ML estimates for possibly hypothetical materials

We ran ML-DFT-r2SCAN on NpO2(SeO3) in P21/m and found that its static εr is 9.6. We ran ML-DFT-r2SCAN on Sb₂O(SO₄)₂ in P4₁2₁2 and found that its static εr is 18.7. We ran ML-DFT-r2SCAN on Sm₂Hf₂Mg₃O₁₀ in P2₁/c and found that its static εr is 22.0. We ran ML-r2SCANh on Ba₃ZrGe₃Ir₃O₂₀ in P1 and found that its static εr is 18.9. When NaPS₂ in C2/m is calculated with ML-DFT-r2SCAN, the static εr is 6.9. When RbGaF4 in P21/m is calculated with ML-DFT-r2SCAN, the static εr is 6.21. We ran ML-DFT-r2SCAN on Ti₃TaB₃O₁₃ in R3 and found that its static εr is 19.8. When ordered Sr₀.₂₅Ca₀.₇₅Se in P6₃/mmc is calculated with ML-r2SCAN and r2SCAN+rVV10, the static εr is 10.8. We ran ML-r2SCAN0 on iridium monosilicide in P2₁3 and found that its static εr is 30.4. We ran ML-r2SCAN+U, with HSE06's ε∞ on Mg₂Ni₃O₈ in C2/m and found that its static εr is 10.8. We ran ML-DFT-r2SCAN on potassium lutetium sulfide in R3̄m and found that its static εr is 10.9. We ran ML-r2SCAN and r2SCAN+rVV10 on Fr₂Sn₂O₃ in Pnma and found that its static εr is 8.4. When MgNi₂(PO₄)₂ in P2₁/c is calculated with ML-r2SCAN+U and HSE06, the static εr is 6.50. When Sr₆TeSe₃O₂ in C2/m is calculated with ML-r2SCAN and r2SCAN+rVV10, the static εr is 12.0. When KAg(SO₄)₂ in P3̄1m is calculated with ML-r2SCAN and HSE06, the static εr is 8.6. When PdTeI2 in P-1 is calculated with ML-r2SCAN and r2SCAN+rVV10, the static εr is 33.3. When BaLaAuS₃ in Cmcm is calculated with ML-r2SCAN and r2SCAN+rVV10, the static εr is 17.1. When CaTa2O6 in Amm2 is calculated with ML-DFT-r2SCAN, the static εr is 68. When Ba₈Mg₃RuW₄O₂₄ in Pm3̄m is calculated with ML-r2SCAN+U and HSE06, the static εr is 23.1. When MgAl₃Zn₃S₇ in P1 is calculated with ML-HSEsol, the static εr is 7.8. We ran ML-DFT-r2SCAN on ordered BaCaMo₀.₅W₀.₅O₅ in P2/m and found that its static εr is 24.8. We ran ML-DFT-r2SCAN on NaCu(SO4)2 in C2/m and found that its static εr is 11.2. When Rb₃GdP₂S₈ in P2₁ is calculated with ML-r2SCAN and r2SCAN+rVV10, the static εr is 7.8. We ran ML-DFT-r2SCAN on CaZnP2O7 in P-1 and found that its static εr is 9.4.